Calculated results with some random noise added

4H-SiC, P–Sc complex (P_Si–Sc_Si)
functional: approximate HSE06 hybrid DFT
Eb ((P_Si-Sc_Si)^+ from P_Si^+ + Sc_Si^0, positive means attraction): -0.05 eV

2H-WS2 (P6_3/mmc), Cl–Nb complex (Cl_S–Nb_W)
functional: approximate HSE06 hybrid DFT
Eb (p-type limit, EF = Ev, positive means attraction): 1.15 eV

Si, B–Ge complex (B_Si–Ge_Si)
functional: approximate HSE06 hybrid DFT
Eb ((B_Si-Ge_Si)^- from B_Si^- + Ge_Si^0, positive means attraction): 0.26 eV

InP, S–vacancy complex (S_P–V_In)
functional: approximate HSE06 hybrid DFT
remark: S_P–v_In can rearrange into a lower defect; v_In(0) can rearrange into a lower defect; the host may rearrange around v_In(0); v_In can rearrange into a lower defect
Eb (neutral pair from neutral constituents, positive means attraction): 2 eV

hexagonal La2O3 (P-3m1), N on O's site next to Sr on La's site
functional: approximate HSE06 hybrid DFT
remark: N_O–Sr_La(+6) may not be converged; the host may rearrange around N_O(+7); N_O(+7) may not be converged
Eb ((N_O-Sr_La)^6+ from N_O^7+ + Sr_La^-, positive means attraction): 0.85 eV

α-SnO (P4/nmm), F on O's site next to a vacancy of O
functional: approximate HSE06 hybrid DFT
Eb ((F_O-V_O)^+ from F_O^+ + V_O^0, positive means attraction): -0.28 eV

2H-MoS2 (P6_3/mmc), N–Nb complex (N_S–Nb_Mo)
functional: approximate HSE06 hybrid DFT
Eb (p-type limit, EF = Ev, positive means attraction): 0.77 eV

monoclinic InGaZnO4 (P2/m), Mg–O complex (Mg_Zn–O_i), ordered alloy
functional: approximate HSE06 hybrid DFT
Eb ((Mg_Zn-O_i)^2+ from Mg_Zn^0 + O_i^+ + h⁺, positive means attraction): 0.26 eV

baddeleyite (ZrO2), Si–vacancy complex (Si_Zr–V_Zr)
functional: approximate HSE06 hybrid DFT
remark: the host may rearrange around Si_Zr–v_Zr(0); the host may rearrange around v_Zr(0); v_Zr can rearrange into a lower defect
Eb ((Si_Zr-V_Zr)^0 from Si_Zr^0 + V_Zr^0, positive means attraction): 1.03 eV

MgO, Na–vacancy complex (Na_Mg–V_O)
functional: approximate HSE06 hybrid DFT
Eb (neutral pair from neutral constituents, positive means attraction): 4.48 eV

rutile TiO2 (P4_2/mnm), F–Nb complex (F_O–Nb_Ti)
functional: approximate HSE06 hybrid DFT
remark: sensitive to the host's soft mode
Eb ((F_O-Nb_Ti)^+ from F_O^0 + Nb_Ti^+, positive means attraction): -0.3 eV

beta-Ga2O3 (C2/m), Al–S complex (Al_Ga–S_O)
functional: approximate HSE06 hybrid DFT
remark: Al_Ga–S_O(+6) can rearrange into a lower defect; Al_Ga–S_O(+6) may not be converged; the host may rearrange around Al_Ga–S_O(+6); S_O(+4) may not be converged; the host may rearrange around S_O(+4)
Eb ((Al_Ga-S_O)^6+ from Al_Ga^0 + S_O^4+ + 2 h⁺, positive means attraction): 0.27 eV